Surrogate-model predictions

Q: What does ML-estimated r2SCAN give for F_C + V_C complex with charge -1 in SiC (3C)?
A: The kinetic barrier to long-range diffusion is 3.96 eV.